Machine-learning estimates, not calculations

* film of cubic RuS2(100) on tetragonal BiOBr(001): ML-r2SCAN+rVV10 work of separation 0.73 J/m²
* P63/mmc Nb2GaC(0001) on P42/mnm IrO2(110): ML-r2SCAN+rVV10 work of separation 5 J/m²
* film of cubic TiRu(100) on cubic GaAs(110): ML-r2SCAN+rVV10 (remark: this method failed a lab check: work of separation) work of separation 2.86 J/m²
* film of tetragonal ZnSnP2(101) on rhombohedral AgScO2(0001): ML-r2SCAN+rVV10 work of separation 1.72 J/m²
* P21212 Pd7Se4(010) on Cmcm ZrSi2(010): ML-r2SCAN+rVV10 work of separation 3.39 J/m²
* film of C15 ZrW2(111) on cubic YIr2(111): ML-r2SCAN+rVV10 work of separation 6.25 J/m²
* R-3m CuRhO2(01-12) on P42/mnm SnO2(101): ML-r2SCAN+rVV10 work of separation 1.73 J/m²
* film of rutile RuO2(100) on hexagonal ScB2(0001): ML-r2SCAN+rVV10 work of separation 5.77 J/m²
* P-3m1 Sc2C(0001) on P-3m1 Ti2O(01-11): ML-r2SCAN+rVV10 work of separation 2.45 J/m²
* I-42d AgAlS2(101) on Pbcn Rh2S3(001): ML-r2SCAN+rVV10 work of separation 0.88 J/m²
* film of bcc Cr(111) on hexagonal NiAs(10-11): ML-r2SCAN+rVV10 work of separation 4.04 J/m²
* film of PuBr3-type DyCl3(010) on orthorhombic SnS(100): ML-r2SCAN+rVV10 work of separation 0.3 J/m²
* film of cubic MgAu(111) on orthorhombic P(010): ML-r2SCAN+rVV10 (remark: this method failed a lab check: work of separation) work of separation 0.88 J/m²
* Fm-3m YB12(100) on P-31m CaSb2O6(10-12): ML-r2SCAN+rVV10 (remark: this method failed a lab check: work of separation) work of separation 2.2 J/m²
* CoAl(110)/Sn-terminated SrSnO3(010) interface: ML-r2SCAN+rVV10 (remark: this method failed a lab check: a work of adhesion's change between two substrates) work of separation 2.13 J/m²
* film of cubic AuZn(100) on β′-NbRu(101): ML-r2SCAN+rVV10 work of separation 3.32 J/m²